Calculated results with some random noise added

monoclinic HfO2 [P21/c], C on O's site next to Ti on Hf's site; approximate HSE06 (remark: C_O–Ti_Hf(+6) may not be converged; the host may rearrange around C_O(+6); C_O(+6) may not be converged); binding energy Eb for C(O)^6+ + Ti(Hf)^0 -> (C(O)–Ti(Hf))^6+ (positive means attraction) 1.23 eV
wurtzite GaN [P63mc], Cd on Ga's site next to a vacancy of Ga; approximate HSE06 (remark: Cd_Ga–v_Ga(-4) may not be converged; Cd_Ga–v_Ga can rearrange into a lower defect); binding energy Eb for Cd(Ga)^- + Vac(Ga)^3- -> (Cd(Ga)–Vac(Ga))^4- (positive means attraction) -1.74 eV